{"compound": "KIn(SO4)2", "space_group": "C2/m", "method": "ML-r2SCAN shifted to the HSE06 gap", "predicted E_onset − E_g [eV]": 0.793}
{"compound": "BiBrF4", "space_group": "C2/c", "method": "ML-r2SCAN shifted to the HSE06 gap with spin–orbit coupling", "predicted E_onset − E_g [eV]": 0.204}
{"compound": "La3YSe6", "space_group": "P21/c", "method": "ML-r2SCAN+rVV10 shifted to the HSE06 gap", "predicted E_onset − E_g [eV]": 0.380}
{"compound": "C4H14F5N2Sc", "space_group": "No. 72", "method": "ML-r2SCAN+rVV10 shifted to the HSE06 gap", "predicted E_onset − E_g [eV]": 0.109}
{"compound": "Ca3V2Sb4Te12", "space_group": "No. 15", "method": "ML-r2SCAN shifted to the HSE06 gap", "predicted E_onset − E_g [eV]": 0.192}
{"compound": "Eu2Mo3As2Pb3O20", "space_group": "No. 2", "method": "ML-r2SCAN shifted to the HSE06 gap", "predicted E_onset − E_g [eV]": 0.040}
{"compound": "B20Cl14N4", "space_group": "P-1", "method": "ML-r2SCAN+rVV10 shifted to the HSE06 gap", "predicted E_onset − E_g [eV]": 0.209}
{"compound": "KRbMoS4", "space_group": "No. 11", "method": "ML-r2SCAN+rVV10 shifted to the HSE06 gap", "predicted E_onset − E_g [eV]": 0.175}